Approximate values from a learned model:

Within ML-DFT-r2SCAN, Cs3 F9 K2 Pu1 in P31m (remark: without LO-TO splitting) is found to have a maximum zone-center phonon frequency (no LO-TO splitting) of 464 cm⁻¹.
Au1 Ga1 Lu2 Se6 Sr1 in C2/c was studied in ML-DFT-r2SCAN (remark: without LO-TO splitting), where its maximum zone-center phonon frequency (no LO-TO splitting) equals 248 cm⁻¹.
Cr2 O16 Ti6 Y1 in P-1 was studied in ML-r2SCAN+U (remark: without LO-TO splitting), where its maximum zone-center phonon frequency (no LO-TO splitting) equals 765 cm⁻¹.
Li1 O2 Sc1 in Pnma was studied in ML-DFT-r2SCAN (remark: without LO-TO splitting), where its maximum zone-center phonon frequency (no LO-TO splitting) equals 703 cm⁻¹.
Y2O2(TeO3) in C2/c was studied in ML-r2SCAN+rVV10 (remark: without LO-TO splitting), where its maximum zone-center phonon frequency (no LO-TO splitting) equals 776 cm⁻¹.
Na1 Pb1 S3 Sb1 in C2/c was studied in ML-DFT-r2SCAN (remark: without LO-TO splitting), where its maximum zone-center phonon frequency (no LO-TO splitting) equals 298 cm⁻¹.
Within ML-DFT-r2SCAN, Mg7 N5 P1 S2 in R-3c (remark: without LO-TO splitting) is found to have a maximum zone-center phonon frequency (no LO-TO splitting) of 870 cm⁻¹.
Within ML-r2SCAN+rVV10, Ba1 Bi1 La1 O6 Sr1 in P-1 (remark: without LO-TO splitting) is found to have a maximum zone-center phonon frequency (no LO-TO splitting) of 639 cm⁻¹.
Within ML-DFT-r2SCAN, Ba3HfSe5 in P4/mbm (remark: without LO-TO splitting) is found to have a maximum zone-center phonon frequency (no LO-TO splitting) of 251 cm⁻¹.
Within ML-DFT-r2SCAN, Ba1 Cs1 N3 O6 in R3 (remark: without LO-TO splitting) is found to have a maximum zone-center phonon frequency (no LO-TO splitting) of 1371 cm⁻¹.
Within ML-DFT-r2SCAN, Ga3 Pd5 Pt6 Ru1 Ti1 in Pmmm (remark: without LO-TO splitting) is found to have a maximum zone-center phonon frequency (no LO-TO splitting) of 247 cm⁻¹.
Cu1 Ge2 O3 in Pnma was studied in ML-DFT-r2SCAN (remark: without LO-TO splitting), where its maximum zone-center phonon frequency (no LO-TO splitting) equals 706 cm⁻¹.